Surrogate-model predictions

crystal	theory	remark	result
orthorhombic CaH₂(100)/rhombohedral AlF₃(011̄2) stack	ML-predicted r2SCAN+rVV10	-	interface separation energy 1.3 J m-2
hexagonal Na₃Sb(101̄0)/rhombohedral Sb₂TeSe₂(0001) stack	ML-predicted r2SCAN+rVV10	-	interface separation energy 0.3 J m-2
tetragonal TiH₂(101)/rhombohedral RhF₃(011̄2) stack	ML-predicted r2SCAN+rVV10	this method failed a lab check: work of separation	interface separation energy 2.4 J m-2
monoclinic Ba₃P₁₄(010)/rhombohedral Y₆WO₁₂(011̄2) stack	ML-predicted r2SCAN+rVV10	-	interface separation energy 1.2 J m-2
cubic TmMg(100)/tetragonal Hf₂Si(211) stack	ML-predicted r2SCAN+rVV10	-	interface separation energy 2.7 J m-2
trigonal Te(101̄0)/spinel ZnCr₂O₄(100) stack	ML-predicted r2SCAN+rVV10	-	interface separation energy 0.5 J m-2
cubic SrS(100)/cubic CaO(100) stack	ML-predicted r2SCAN+rVV10	-	interface separation energy 0.5 J m-2
Ti(0001)–MoC(101̄0) (tungsten carbide type) interface	ML-predicted r2SCAN+rVV10	this method has passed no lab check, and failed one on pairs that react	work of interfacial separation per unit area 6.4 J m-2